Properties predicted by machine learning for known or invented materials (not calculations)

Within ML-GW (G₀W₀@HSE06), MgZn4Se5 (P3m1) is found to have an estimated band gap E_g of 3.1 eV.